# Predictions of a model fitted to DFT for real and hypothetical materials (not calculations)

At the ML-HSE06 level, fluorite-type F<sub>2</sub>Pb shows an estimated band gap of 5.61 eV.
At the ML-GW (G0W0@HSE06) level, CsK2PdO2 (Pnnm) shows an estimated band gap of 2.72 eV.
According to ML-HSE06, AsGdO<sub>3</sub> (#62) has an estimated band gap of 4.01 eV.
At the ML-HSE06 level, CuGaN<sub>4</sub>W<sub>2</sub> (#58) shows an estimated band gap of 1.07 eV.